Within ML-HSE, LaMgNbO6Sr [Pc] is found to have an ε_inf of 4.12.

Within ML-r2SCAN+U+rVV10, CaCoKO3 [C2/m] is found to have a heat of formation of -2.01 eV/atom.

BaNi3PdTi2Zr4 [Pm] was studied in ML-HSE, where its estimated Eg equals 0.00 eV.

NiO2Se [Pm] was studied in ML-r2SCAN+U, where its modulus of rigidity equals 26.6 GPa.